Estimates, from a fitted model

# ML-estimated a-axis length [Å]; ML-estimated θ_D [kelvin]; ML-estimated highest phonon frequency [wavenumbers]
Sm9I5O5 (P4/n): 4.73, 200, 366
YbOs4P12 (Im-3): 8.3, 470, 513
NCa2ClC3 (P4/mbm): 6.3, 380, 2078
KMgCO3F (P-6c2): 5.15, 490, 1439
ZrPdPb (P-62m): 6.6, 270, 179
Cr0.57Re0.43O2 (P42/mnm): 4.48, 590, 785
K3GaN2 (Ia-3): 7.8, 290, 603
In1.83Cd0.17O3 (Ia-3): 10.6, 400, 659